trigonal SnS2 (0001) contacted by cubic Pd3Sn (111) was studied in ML-r²SCAN+rVV10 with HSE06 band edges (remark: this method failed a lab check), where its n-type SBH equals 0.3 eV. Within ML-r²SCAN+rVV10 with HSE06 band edges, monoclinic V2O5 (001) contacted by cubic Au (111) (remark: this method failed a lab check) is found to have an n-type SBH of 0.3 eV. monoclinic YTaO4 (001) contacted by cubic Nb (110), lattice match 2 was studied in ML-r²SCAN+rVV10 with HSE06 band edges (remark: this method failed a lab check), where its n-type SBH equals 1.2 eV. Within ML-r²SCAN+rVV10 with HSE06 band edges, tetragonal Ga2AsP (001) [zincblende (100)] contacted by hexagonal WC (10-10) (remark: this method failed a lab check) is found to have an n-type SBH of 1.1 eV. tetragonal AcOBr (001) contacted by monoclinic TaSb2 (001) was studied in ML-r²SCAN+rVV10 with HSE06 band edges (remark: this method failed a lab check), where its n-type SBH equals 1.2 eV. Within ML-r²SCAN+rVV10 with HSE06 band edges, Fm-3m Au(111) on I41/a BaMoO4(101), fit 2 (remark: this method failed a lab check) is found to have an n-type SBH of 3.0 eV. rhombohedral ZnPtF6 (01-12) contacted by hexagonal NiSb (10-10) was studied in ML-r²SCAN+rVV10 with HSE06 band edges (remark: this method failed a lab check), where its n-type SBH equals 0.8 eV. rhombohedral InF3 (01-12) contacted by hexagonal Zn (0001) was studied in ML-r²SCAN+rVV10 with HSE06 band edges (remark: this method failed a lab check), where its n-type SBH equals 0.5 eV. Within ML-r²SCAN+rVV10 with HSE06 band edges, orthorhombic PbO (100) contacted by tetragonal CoPt (001), lattice match 2 (remark: this method failed a lab check) is found to have an n-type SBH of 0.8 eV. Within ML-r²SCAN+rVV10 with HSE06 band edges, monoclinic Y2SiO5 (20-1) contacted by cubic Al (100) (remark: this method failed a lab check) is found to have an n-type SBH of 1.8 eV. hexagonal AlN (0001)A contacted by cubic ThTe (100), lattice match 2 was studied in ML-r²SCAN+rVV10 with HSE06 band edges (remark: this method failed a lab check), where its n-type SBH equals 2.4 eV. cubic MgS (100) contacted by cubic Mo3Ge (111) was studied in ML-r²SCAN+rVV10 with HSE06 band edges (remark: this method failed a lab check), where its n-type SBH equals 1.0 eV. Pnma PtSi(011) on I-42d ZnSnSb2(110) was studied in ML-r²SCAN+rVV10 with HSE06 band edges (remark: this method failed a lab check), where its n-type SBH equals 0.3 eV. orthorhombic GeSe (100) contacted by orthorhombic Co2Si (100) was studied in ML-r²SCAN+rVV10 with HSE06 band edges (remark: this method failed a lab check), where its n-type SBH equals 0.5 eV. Within ML-r²SCAN+rVV10 with HSE06 band edges, rhombohedral CaPtF6 (01-12) contacted by cubic Ti3AlC (100) (remark: this method failed a lab check) is found to have an n-type SBH of 1.3 eV. Within ML-r²SCAN+rVV10 with HSE06 band edges, hexagonal AlN (11-20) contacted by trigonal Ta2C (0001) (remark: this method failed a lab check) is found to have an n-type SBH of 2.3 eV. rhombohedral SmSI (0001) contacted by tetragonal IrO2 (100) was studied in ML-r²SCAN+rVV10 with HSE06 band edges (remark: this method failed a lab check; 4f levels left out), where its n-type SBH equals 2.2 eV. hexagonal AlN (10-10) contacted by tetragonal YSi2 (001) was studied in ML-r²SCAN+rVV10 with HSE06 band edges (remark: this method failed a lab check), where its n-type SBH equals 2.5 eV. Within ML-r²SCAN+rVV10 with HSE06 band edges, rhombohedral AlF3 (01-12) contacted by cubic CoSi2 (111) (remark: this method failed a lab check) is found to have an n-type SBH of 2.6 eV. Within ML-r²SCAN+rVV10 with HSE06 band edges, cubic AlP (110) contacted by cubic LiTl (110) (remark: this method failed a lab check) is found to have an n-type SBH of 0.7 eV. P63/mmc Ti(10-11) on Pmc21 ScAlN2(010) [wurtzite (10-10)] was studied in ML-r²SCAN+rVV10 with HSE06 band edges (remark: this method failed a lab check), where its n-type SBH equals 1.5 eV. Within ML-r²SCAN+rVV10 with HSE06 band edges, tetragonal Ag2ZnSnS4 (001) contacted by tetragonal Fe2B (101) (remark: this method failed a lab check) is found to have an n-type SBH of 0.4 eV. Within ML-r²SCAN+rVV10 with HSE06 band edges, P213 RhSi(110) on Fm-3m LiH(100) (remark: this method failed a lab check) is found to have an n-type SBH of 1.8 eV. Fm-3m Au(111) on P212121 As2O5(100) was studied in ML-r²SCAN+rVV10 with HSE06 band edges (remark: this method failed a lab check), where its n-type SBH equals 0.3 eV.